Machine-learning estimates for real and hypothetical materials (not simulated directly)

ML-r²SCAN gives a single B ↔ Au site swap in LaAu<sub>2</sub>B (space group P6<sub>2</sub>22) (charge: 0) a close anti-site pair energy of 2.26 eV.

ML-r²SCAN predicts that Ni and Y on each other's sites in TiNi2Y (space group Pmma) (charge: 0) has a close anti-site pair energy of 3.28 eV.

ML-r²SCAN gives Ga and Zn on each other's sites in Sr3ZnGa (space group Cmcm) (charge: 0) a close anti-site pair energy of 0.03 eV.

ML-r²SCAN gives a single Mg ↔ Si site swap in Sr<sub>2</sub>MgSi<sub>2</sub>O<sub>7</sub> (strontium magnesium disilicate) (space group P-42<sub>1</sub>m) (charge: 0) a close anti-site pair energy of 2.84 eV.

ML-r²SCAN predicts that a single Sc ↔ W site swap in Li<sub>2</sub>Sc<sub>12</sub>Cd<sub>2</sub>W<sub>2</sub>O<sub>27</sub> (space group C2/c) (charge: 0) has a close anti-site pair energy of 1.06 eV.

ML-r²SCAN gives a single Ga ↔ Sn site swap in Ga<sub>4</sub>SnPbO<sub>4</sub> (space group Pca2<sub>1</sub>) (charge: 0) a close anti-site pair energy of 1.15 eV.

ML-r²SCAN predicts that a single Zn ↔ Ca site swap in ZnCa<sub>6</sub>Co<sub>2</sub> (space group Immm) (charge: 0) has a close anti-site pair energy of 1.31 eV.

ML-r²SCAN gives a single Ni ↔ Mg site swap in NiMg<sub>2</sub> (space group Cmce) (charge: 0) a close anti-site pair energy of 1.39 eV.

ML-r²SCAN gives a single Y ↔ Co site swap in CoY<sub>5</sub> (space group P6<sub>3</sub>22) (charge: 0) a close anti-site pair energy of 2.30 eV.

ML-r²SCAN gives a single Ga ↔ Nb site swap in Nb<sub>4</sub>GaN<sub>2</sub>Sn (space group P-6m2) (charge: 0) a close anti-site pair energy of 2.51 eV.

ML-r2SCAN+rVV10 predicts that O and S on each other's sites in Sc2OS2 (space group P4/nmm) (charge: 0) has a close anti-site pair energy of 2.25 eV.

ML-r2SCAN+U gives V and F on each other's sites in V3OF11 (space group P-1) (charge: 0) a close anti-site pair energy of 5.37 eV.